ML-r2SCAN+rVV10 gives Sb(0001) on LaScO3(010) (orthorhombic perovskite structure) (remark: this method failed a lab check) a work of separation of 0.79 J/m2.
ML-r2SCAN+rVV10 predicts that WO3 (−101) covered by Au (001) (remark: this method failed a lab check) has a work of separation of 0.44 J/m2.
ML-r2SCAN+rVV10 predicts that Cr(110) on MgGa2O4(001) (spinel structure) (remark: this method failed a lab check) has a work of separation of 1.46 J/m2.
ML-r2SCAN+rVV10 gives Al3Sc(111) on Pb-ended PbTiO3(100) (tetragonal perovskite structure) (remark: this method failed a lab check) a work of separation of 0.82 J/m2.
ML-r2SCAN+rVV10 gives ThO2 (110) covered by Sb (0001) (remark: this method failed a lab check) a work of separation of 0.40 J/m2.
ML-r2SCAN+rVV10 predicts that MgF2 (110) covered by Cu (111) (remark: this method failed a lab check) has a work of separation of 0.55 J/m2.
ML-r2SCAN+rVV10 gives CaO (001) covered by CuAu (101) (remark: this method failed a lab check) a work of separation of 0.86 J/m2.
ML-r2SCAN+rVV10 gives CoAl(110) on TaB(111) (CrB structure) (remark: this method failed a lab check) a work of separation of 4.26 J/m2.
ML-r2SCAN+rVV10 gives ZrO2-terminated BaZrO3 (001) covered by AgMg (110) (remark: this method failed a lab check) a work of separation of 1.03 J/m2.
ML-r2SCAN+rVV10 gives RuO2 (100) covered by Fe (110) (remark: this method failed a lab check) a work of separation of 3.67 J/m2.
ML-r2SCAN+rVV10 predicts that quartz-structured SiO2 (0001) covered by Al (111) (remark: this method failed a lab check) has a work of separation of 0.22 J/m2.
ML-r2SCAN+rVV10 gives Hf-terminated SrHfO3 (010) covered by Pd (111) (remark: this method failed a lab check) a work of separation of 1.46 J/m2.